Source of all values: a machine-learned model estimating the named method's output, not calculations or measurements. Some random noise has been added.

The surrogate DFT-r2SCAN result for the relaxed work of separation of the interface between gold(001) and V-terminated vanadium diboride (0001) containing 4.3 atoms/nm² of Mn (remark: not checked against measurements) is 3.70 J m⁻².
The relaxed separation work obtained with surrogate DFT-r2SCAN for ruthenium(0001) on tantalum pentoxide (100) with an amount of F equivalent to 0.38 ML between them (remark: not checked against measurements) is 0.9 J m⁻².
Q: What is the surrogate r2SCAN+rVV10 relaxed interfacial work of separation for platinum(001) bonded to indium tantalate (010) with 6.0 atoms/nm² of H in between (remark: this method failed a lab check: a work of adhesion's change between two substrates)? A: 1.2 J m⁻².
This section concerns cobalt(0001) on lanthanum scandate (100) with B at 1/2 monolayer coverage between them (remark: not checked against measurements), whose work of separation after relaxation in surrogate DFT-r2SCAN is 1.6 J m⁻².
In surrogate r2SCAN+rVV10, the relaxed work of separation associated with an interface holding S at a dose of 1.4e15 cm^-2 between tungsten(110) and C-terminated ditungsten carbide (110) (remark: this method has passed no lab check, and failed one on pairs that react) is about 1.41 J m⁻².
The surrogate DFT-r2SCAN data give the film-substrate work of separation (including relaxation, with the impurity remaining on the surface where it is more stable) for molybdenum(110) on cobalt monosilicide (110) with S at 0.92 monolayer coverage between them (remark: not checked against measurements) as 1.48 J m⁻².
In surrogate r2SCAN+rVV10, the work of adhesion (energy per area to part the interface into relaxed surfaces, leaving the impurity where the energy is lower) associated with the potassium(110)/B-terminated ditantalum boride (001) junction incorporating N at 10.5 atoms per nm² (remark: this method has passed no lab check, and failed one on pairs that react) is 1.7 J m⁻².
We report the surrogate DFT-r2SCAN film-substrate work of separation (including relaxation, with the impurity remaining on the surface where it is more stable) for Ta-terminated tungsten carbide-structured tantalum nitride (0001) coated with niobium(110), with an amount of H equivalent to 0.38 ML at the boundary (remark: not checked against measurements) as 4.46 J m⁻².
For cadmium(0001) on calcium oxide (110) with 5.3 atoms of S per square nanometre trapped beneath the film (remark: this method failed a lab check: a work of adhesion's change between two substrates), the separation energy per unit area (after relaxation, impurity kept on the side that minimizes the energy) at the surrogate r2SCAN+rVV10 level of theory is 1.2 J m⁻².
Entry for the chromium(110)/lead tungstate (101) boundary decorated with C at 0.61 monolayer coverage (remark: not checked against measurements): surrogate DFT-r2SCAN relaxed separation energy per unit area = 0.1 J m⁻².
For the relaxed work of separation (impurity left on the energetically preferred surface) for the bismuth(0001)/W-terminated tungsten carbide (0001) junction incorporating F at 5.1 atoms per nm² (remark: not checked against measurements), the surrogate DFT-r2SCAN value is about 0.3 J m⁻².
System: an overlayer of aluminum(001) on hafnium disilicide (111) with an amount of Cl equivalent to 0.30 ML at the buried interface (remark: this method has passed no lab check, and failed one on pairs that react); functional: surrogate r2SCAN+rVV10; film-substrate work of separation (including relaxation, with the impurity remaining on the surface where it is more stable): 0.88 J m⁻².
The surrogate DFT-r2SCAN functional places the separation energy per unit area (after relaxation, impurity kept on the side that minimizes the energy) for the aluminum(111)/molybdenum disilicide (001) stack with 6.1 atoms/nm² of Mg between the layers (remark: not checked against measurements) at about 1.3 J m⁻².
We consider an overlayer of copper(001) on scandium diboride (10-11) with S at an areal density of 6.0 nm^-2 at the buried interface (remark: this method has passed no lab check, and failed one on pairs that react), for which the surrogate r2SCAN+rVV10 relaxed work of separation is 1.21 J m⁻².
